Estimates, from a fitted model

For each compound: ML-estimated Debye θ [K]; ML-estimated polycrystalline bulk modulus [GPa]
SmFRh | 280 110
SrV2Ge2N | 370 100
LuTlRh4 | 240 170
CeAl9Co2 | 470 100
YPd1.2Si0.8Sn | 290 110
Pb0.92Ge0.08 (Fm-3m) | 100 41
Ta5Ga2N3 (R-3m) | 350 260
YNbTi | 250 79